Surrogate-model predictions

Crystal & Method & Work of separation [J/m²] \\
\hline
cubic BaO(100) grown on rhombohedral NaLuS$_{2}$(10-14) & surrogate r2SCAN+rVV10 & 1.23 \\